ML-DFT-r2SCAN predicts that NaDyMgSe3 [P21/c, No. 14] has a bulk modulus of 45.7 GPa.
ML-DFT-r2SCAN gives GeCuPb(PO4)2 [R3] a shear modulus of 38.9 GPa.